Estimates from a network trained on simulations for possibly hypothetical materials.

BaCa2Mn4Ag4Ge6 [#99], interchange of one Ge atom and one Mn atom, charge: 0 by ML-DFT-r2SCAN -> formation energy of a close antisite pair 1.27 eV
HfAl12V2Ir15 [#1], interchange of one V atom and one Al atom, charge: 0 by ML-DFT-r2SCAN -> formation energy of a close antisite pair 0.13 eV
MoIr [#51], interchange of one Ir atom and one Mo atom, charge: 0 by ML-DFT-r2SCAN -> formation energy of a close antisite pair 1.37 eV
Fe2AlGa [Fm-3m], Fe and Al on each other's sites, charge: 0 by ML-DFT-r2SCAN -> formation energy of a close antisite pair 0.54 eV
Ca15Al3Zn3Rh [#76], interchange of one Al atom and one Rh atom, charge: 0 by ML-DFT-r2SCAN -> formation energy of a close antisite pair 0.59 eV
Mn2Ge [#62], interchange of one Ge atom and one Mn atom, charge: 0 by ML-DFT-r2SCAN -> formation energy of a close antisite pair 1.68 eV
LiCaSn [#187], interchange of one Ca atom and one Li atom, charge: 0 by ML-DFT-r2SCAN -> formation energy of a close antisite pair 1.26 eV
Y3PuGe3 [C2], Y and Ge on each other's sites, charge: 0 by ML-DFT-r2SCAN -> formation energy of a close antisite pair 3.89 eV
LaPd2Ge2 [#139], interchange of one Ge atom and one Pd atom, charge: 0 by ML-DFT-r2SCAN -> formation energy of a close antisite pair 1.24 eV
Fe6Ge5 [#72], interchange of one Ge atom and one Fe atom, charge: 0 by ML-DFT-r2SCAN -> formation energy of a close antisite pair 1.57 eV
WNi [#11], interchange of one W atom and one Ni atom, charge: 0 by ML-DFT-r2SCAN -> formation energy of a close antisite pair 1.67 eV
CsFeF4 [#15], interchange of one Fe atom and one Cs atom, charge: 0 by ML-DFT-r2SCAN -> formation energy of a close antisite pair 3.59 eV
Ge4S3Se [R3m], Ge and S on each other's sites, charge: 0 by ML-r2SCAN+rVV10 -> formation energy of a close antisite pair 1.72 eV
Bi4Ti3O12 [Pc], Bi and Ti on each other's sites, charge: 0 by ML-r2SCAN+U -> formation energy of a close antisite pair 1.76 eV
NaP2 [#12], interchange of one P atom and one Na atom, charge: 0 by ML-DFT-r2SCAN -> formation energy of a close antisite pair 2.64 eV
Fe3Sn [#225], interchange of one Fe atom and one Sn atom, charge: 0 by ML-DFT-r2SCAN -> formation energy of a close antisite pair 0.68 eV
Cs9Sr3V16O48 [#229], interchange of one Sr atom and one V atom, charge: 0 by ML-DFT-r2SCAN -> formation energy of a close antisite pair 3.58 eV
Zr2Sn3 [Fdd2], Sn and Zr on each other's sites, charge: 0 by ML-DFT-r2SCAN -> formation energy of a close antisite pair 2.39 eV
YInBTe3S [#189], interchange of one In atom and one Y atom, charge: 0 by ML-r2SCAN+rVV10 -> formation energy of a close antisite pair 1.37 eV
ScCu4In [#216], interchange of one Cu atom and one In atom, charge: 0 by ML-DFT-r2SCAN -> formation energy of a close antisite pair 1.27 eV
BaAg5In7 [#5], interchange of one Ag atom and one Ba atom, charge: 0 by ML-DFT-r2SCAN -> formation energy of a close antisite pair 1.54 eV
YAlB2O6 [#19], interchange of one B atom and one Al atom, charge: 0 by ML-r2SCAN+U -> formation energy of a close antisite pair 3.01 eV
KHf2Si2 [#139], interchange of one Hf atom and one Si atom, charge: 0 by ML-DFT-r2SCAN -> formation energy of a close antisite pair 3.38 eV
MnIn [P4/mmm], In and Mn on each other's sites, charge: 0 by ML-DFT-r2SCAN -> formation energy of a close antisite pair 0.90 eV
Ni2MnF6 [#162], interchange of one F atom and one Ni atom, charge: 0 by ML-r2SCAN+U -> formation energy of a close antisite pair 5.65 eV
Y2Ni4GaSi3 [#115], interchange of one Ga atom and one Si atom, charge: 0 by ML-DFT-r2SCAN -> formation energy of a close antisite pair 0.02 eV
Ca3Mg3Te2O12 [#230], interchange of one Ca atom and one Mg atom, charge: 0 by ML-DFT-r2SCAN -> formation energy of a close antisite pair 2.22 eV
SrRu2O4 [Pnma], Sr and Ru on each other's sites, charge: 0 by ML-DFT-r2SCAN -> formation energy of a close antisite pair 3.95 eV
Cd2Nb2O7 [#122], interchange of one Nb atom and one Cd atom, charge: 0 by ML-DFT-r2SCAN -> formation energy of a close antisite pair 1.99 eV
BaPd2ZnTa [#119], interchange of one Ta atom and one Zn atom, charge: 0 by ML-DFT-r2SCAN -> formation energy of a close antisite pair 0.97 eV
Sr3Fe2O7 [#36], interchange of one Sr atom and one Fe atom, charge: 0 by ML-r2SCAN+U -> formation energy of a close antisite pair 4.13 eV
Al8In21Ga3Sb28As4 [P-1], Al and In on each other's sites, charge: 0 by ML-r2SCAN+rVV10 -> formation energy of a close antisite pair -0.12 eV